Estimates, from a fitted model

Columns: ML-estimated bandgap [eV]; ML-estimated volume per atom [Å³]; ML-estimated Young's modulus [GPa]; ML-estimated highest phonon frequency [cm⁻¹]
Na3CrS4F 1.9 20 35.4 570
NaGdGe3O8 4.7 13.3 94 903
hexagonal Rb3Ru2Cl9 (P63/mmc) 1.7 27 19.9 349
SrRh2O4 1.7 11.6 179 609
Sr0.12Pb0.88Se 0.50 29 65 80.3
MnAl2Te4 2.3 31 42.2 320
ScNiMoSe3 0.27 18.6 104 305
Rb2CuHfTe4 1.4 35 23.7 205
Tm2ScAlO6 6.1 11.3 243 747
Ca0.13Al1.87Se3 3.2 25 51 427
Sn0.9Mn0.1S2 1.9 23 53 353
GaAlTe3 1.3 31 41.3 362
Al2Bi2Cl8Na2S3 2.5 26 26.7 468
Tl4Ta2Te11 0.48 33 25.2 211
TiInAgS4 1.0 21 60 380
K2LiBiF6 4.7 15.5 51 477
Cs2PdSe7.7S0.3 1.5 32 18.6 366
KFeSiSe4 1.5 27 25.9 455
Ge2Br3 2.9 30 21.4 243
Na0.99Ag0.01HSe 3.3 20 21.2 2283
KNbN2 2.3 18.0 87 949
CdScGaTe4 1.2 31 37.1 255
ScI3 (scandium iodide) 2.8 38 23.5 248
CsPbI2.47Br0.53 1.9 45 17.6 117